Machine-learning estimates for real and hypothetical materials (not simulated directly).

amorphous Se68Sc32 oxynitride with 28% N; ML-r²SCAN (remark: a learned potential made the glass); ΔE_form: -1.74 eV atom⁻¹
non-crystalline Ge55Si10Se35; ML-r2SCAN+D3 (remark: a learned potential made the glass); ΔE_form: -0.07 eV atom⁻¹
non-crystalline 54SiO2·39MgO·7TiO2; ML-r²SCAN (remark: a learned potential made the glass); ΔE_form: -2.94 eV atom⁻¹
non-crystalline 57.4Al2O3·16.5Y2O3·26.1SiO2; ML-r²SCAN (remark: a learned potential made the glass); ΔE_form: -3.24 eV atom⁻¹
amorphous As44Mg30Sr26 oxide; ML-r²SCAN (remark: a learned potential made the glass); ΔE_form: -2.58 eV atom⁻¹
non-crystalline 56.1SiO2·28.1Al2O3·15.8La2O3; ML-r²SCAN (remark: a learned potential made the glass); ΔE_form: -3.20 eV atom⁻¹
amorphous Ta72Sb22Ti6 oxide; ML-r²SCAN (remark: a learned potential made the glass); ΔE_form: -2.64 eV atom⁻¹
non-crystalline 87SiO2·9SrO·4TiO2; ML-r²SCAN (remark: a learned potential made the glass); ΔE_form: -2.97 eV atom⁻¹